Machine-learning estimates, not calculations

{"formula": "θ-alumina", "sg": "C2/m, monoclinic", "case": "Li_i–Si_O pair", "xc": "ML-estimated HSE06", "binding energy E_b (neutral pair from neutral constituents, positive means attraction) [eV]": 3.52}
{"formula": "o-hafnium oxide", "sg": "Pca2_1, orthorhombic", "case": "V_Hf–Lu_Hf pair", "xc": "estimated HSE06", "binding energy E_b (Lu_Hf (q = -1) + V_Hf (q = -1) -> (Lu_Hf–V_Hf) (q = -2), positive means attraction) [eV]": 0.06}
{"formula": "wurtzite ZnO", "sg": "P63mc", "case": "vacancy of Zn next to interstitial Li", "xc": "surrogate HSE06", "binding energy E_b (V_Zn (q = -1) + Li_i (q = +1) -> (V_Zn–Li_i) (q = 0), positive means attraction) [eV]": 1.83}
{"formula": "diamond (carbon)", "case": "defect pair of a substitutional vanadium impurity and a substitutional O impurity", "xc": "surrogate HSE06", "remark": "shallow levels aren't counted", "(0/+) thermodynamic transition level above the valence band edge [eV]": 2.11}
{"formula": "alpha-quartz silica", "sg": "P3_221, trigonal", "case": "Zr_Si–Zn_Si pair", "xc": "ML-estimated HSE06", "binding energy E_b (Zn_Si (q = -2) + Zr_Si (q = 0) -> (Zn_Si–Zr_Si) (q = -2), positive means attraction) [eV]": 0.04}
{"formula": "ZrO2", "sg": "P42/nmc", "case": "Te migration by the vacancy mechanism, tetragonal, on O's site, paired with a vacancy of O, charge +2", "xc": "ML-r²SCAN", "migration barrier [eV]": 2.31}
{"formula": "aluminum nitride (AlN)", "case": "S_N–Lu_Al pair", "xc": "surrogate HSE06", "binding energy E_b (E_F = E_v + E_g/2, positive means attraction) [eV]": -0.08}
{"formula": "4H-silicon carbide", "case": "H_i–Cl_i pair", "xc": "ML-predicted HSE06", "binding energy E_b (E_F = E_v + E_g/2, positive means attraction) [eV]": 1.08}
{"formula": "indium phosphide (InP)", "case": "migration of the Ba interstitial, doubly positive", "xc": "ML-predicted r²SCAN", "migration barrier [eV]": 1.3}
{"formula": "gallium nitride (GaN)", "case": "Sn_Ga–Mo_Ga pair", "xc": "ML-predicted HSE06", "remark": "shallow levels aren't counted", "(2+/3+) thermodynamic transition level above the valence band edge [eV]": 1.05}
{"formula": "zincblende Si0.5Ge0.5", "case": "Li_i–F_Ge pair, alloy in an ordered configuration", "xc": "ML-HSE06", "remark": "shallow levels aren't counted", "(−/0) thermodynamic transition level below the conduction band edge [eV]": 0.08}
{"formula": "diamond cubic Si", "sg": "Fd-3m", "case": "interstitial C next to interstitial Co", "xc": "ML-estimated HSE06", "binding energy E_b (C_i (q = -1) + Co_i (q = +1) -> (C_i–Co_i) (q = 0), positive means attraction) [eV]": 1.48}